{"formula": "HfTiCSe", "sg": "P63mc", "case": "(10-11) surface", "xc": "ML-DFT-r2SCAN", "WF [eV]": 3.52}